Machine-learning estimates, not calculations

* LaGa2(0001)/In(101) junction: estimated r²SCAN+rVV10 work per unit area to separate the interface into two free surfaces 1.95 J/m^2